crystal  space group  system  theory  remark  result
K2Te4O9  P21/c  -  ML-r²SCAN  without LO-TO splitting  maximum zone-center phonon frequency (no LO-TO splitting) 806 cm-1
monoclinic K<sub>2</sub>NaGa<sub>3</sub>Al<sub>4</sub>S<sub>12</sub>  P2<sub>1</sub>/c  -  ML-r²SCAN  -  ΔH<sub>f</sub> -1.26 eV per atom
tetragonal V<sub>4</sub>Cr<sub>5</sub>(001) slab  I4/mmm  -  an ML model of the study of adsorption in HSE06 (starting from r²SCAN+rVV10's structures)  -  ΔE_H* (HSE06) -0.92 eV
monoclinic Fe<sub>3</sub>Mg<sub>8</sub>(20-1) slab  C2/c  -  ML-r²SCAN+rVV10  -  electron work function 3.59 eV
rhodium(111) in contact with Hf-ended strontium hafnate (010)  -  -  ML-r²SCAN+rVV10  this method failed a lab check  interface separation energy 1.61 J m-2
Nb(110) on CaSnO3(001) (orthorhombic perovskite structure)  -  -  ML-r²SCAN+rVV10  this method failed a lab check  interface separation energy 3.71 J m-2
triclinic N<sub>16</sub>H<sub>48</sub>Al<sub>8</sub>  P-1  -  ML-r²SCAN+rVV10  -  B<sub>0</sub> 14.6 GPa
monoclinic C<sub>16</sub>H<sub>6</sub>O<sub>8</sub>Pb<sub>2</sub>  C2/m  -  ML-r²SCAN+rVV10  -  ΔH<sub>f</sub> -0.48 eV per atom
tetragonal HfBe<sub>12</sub>(111) slab  I4/mmm  -  ML-r²SCAN  -  electron work function 4.66 eV
silver tantalate/AgNb<sub>0.75</sub>Ta<sub>0.25</sub>O<sub>3</sub> interface, coherently strained to (001)-oriented KTaO<sub>3</sub>  -  -  an ML model of a dielectric-dependent hybrid + SOC  this method failed a lab check  conduction band discontinuity ΔE<sub>c</sub> (positive if higher in AgTa<sub>0.25</sub>Nb<sub>0.75</sub>O<sub>3</sub>) -0.67 eV
Fd-3m ZnCr2O4(100) on P63/mmc MoSe2(0001)  -  -  ML-r²SCAN+rVV10 with HSE06 band edges  -  valence band discontinuity ΔE<sub>v</sub> (positive if higher in ZnCr<sub>2</sub>O<sub>4</sub>) -2.18 eV
orthorhombic CaScO(GaO<sub>3</sub>)  Pnma  Ca<sub>i</sub> diffusion, ion charge: 2, path: the easiest  ML-r²SCAN on a learned potential's paths  -  activation energy for migration 0.61 eV